- Sr3CdO4 [Pm-3m]: ML-r2SCAN meta-GGA electronic permittivity 4.2
- AgAlSeS [I212121]: ML-HSE06+D3 predicted band gap 2.7 eV
- CuBe24Cd7Se32 [Cm]: ML-r2SCAN+rVV10 predicted band gap 0.3 eV
- largely disordered Zr3Os on amorphous Al2O3: ML-r2SCAN meta-GGA (remark: a learned potential made the glass; this method failed a lab check) effective work function 3.6 eV
- amorphous P51Zr31N18 oxide: ML-r2SCAN+rVV10 (remark: a learned potential made the glass) density 3.5 g/cm³
- Ga2 Sn1 Tc1 [P42/mnm]: ML-HSE06 hybrid DFT electronic permittivity 19
- Cmcm Pd3S(110)/P4/mmm TiAlN2(001) [rock salt (100)]: ML-r2SCAN+rVV10 (remark: this method failed a lab check) work of separation 2.8 J/m²
- F-43m ZnS(110)/F-43m GaAs(111)B: ML-r2SCAN+rVV10 (remark: this method failed a lab check) work of separation 0.8 J/m²
- Li2IrGa [F-43m], (110) surface: ML-r2SCAN meta-GGA work function 3.8 eV
- amorphous (SnO2)0.39(SiO2)0.32(ZnO)0.29: ML-r2SCAN+rVV10 (remark: a learned potential made the glass) density 4.9 g/cm³
- Ca1 Cl14 F2 Sr7 [P3m1]: ML-HSE06+D3 predicted band gap 6.8 eV
- W3Mg on amorphous SiO2: ML-r2SCAN meta-GGA (remark: a learned potential made the glass) unrelaxed work of separation 1.6 J/m²
- amorphous Si0.67Al0.33O1.335N0.334: ML-r2SCAN+rVV10 (remark: a learned potential made the glass) density 2.7 g/cm³
- Cu4 Mg1 Sn1 Y2 [P4/mmm]: ML-r2SCAN meta-GGA predicted band gap 0.0 eV
- Al3 Ga28 La1 O48 [P1]: ML-r2SCAN meta-GGA electronic permittivity by r2SCAN 3.8
- Np1 Rh4 Zn3 (001) surface [P4/mmm]: ML-r2SCAN meta-GGA surface energy 1.8 J/m2